Estimated by a model fitted to DFT

Calculations on a cubic RhSi(100)/cubic Na₂Se(110) stack with ML-estimated r2SCAN+rVV10 (remark: this method failed a lab check: work of separation) yield a work of separation (WoS) of 0.88 J/m2.
With ML-estimated r2SCAN+rVV10, we obtain for a D8m W₅Si₃(100)/cubic V₃Ge(100) stack a work of separation (WoS) of 3.71 J/m2.
With ML-estimated r2SCAN+rVV10, we obtain for Im-3m Fe(110) on Fm-3m NaBr(100) (remark: this method failed a lab check: work of separation) a work of separation (WoS) of 0.37 J/m2.
With ML-estimated r2SCAN+rVV10, we obtain for a cubic AlAs(100)/hexagonal LaSeF(101̄0) stack a work of separation (WoS) of 1.16 J/m2.
Calculations on Fd-3m Ti2C(100) on Fm-3m KCl(100) with ML-estimated r2SCAN+rVV10 (remark: this method failed a lab check: work of separation) yield a work of separation (WoS) of 0.47 J/m2.
With ML-estimated r2SCAN+rVV10, we obtain for a cubic YB₁₂(110)/monoclinic PbTi₃O₇(100) stack (remark: this method failed a lab check: work of separation) a work of separation (WoS) of 1.2 J/m2.
Calculations on Fd-3m LaRu2(110) on Pna21 CdP2(100) with ML-estimated r2SCAN+rVV10 (remark: this method failed a lab check: work of separation) yield a work of separation (WoS) of 1.96 J/m2.
Calculations on a tetragonal Pd₄Se(001)/orthorhombic Pd₃B(001) stack with ML-estimated r2SCAN+rVV10 yield a work of separation (WoS) of 3.31 J/m2.
With ML-estimated r2SCAN+rVV10, we obtain for a TiAl3-type NbGa₃(001)/inverse perovskite K₃AuO(110) stack (remark: this method failed a lab check: work of separation) a work of separation (WoS) of 0.52 J/m2.
With ML-estimated r2SCAN+rVV10, we obtain for a bcc Cr(110)/trigonal BaZnO₂(011̄2) stack (remark: this method failed a lab check: work of separation) a work of separation (WoS) of 2.3 J/m2.
Calculations on a C11b TaNi₂(110)/hexagonal Hf₅Ge₃(101̄1) stack with ML-estimated r2SCAN+rVV10 yield a work of separation (WoS) of 3.71 J/m2.
With ML-estimated r2SCAN+rVV10, we obtain for a bct In(101)/trigonal Sb₂Te(0001) stack a work of separation (WoS) of 0.5 J/m2.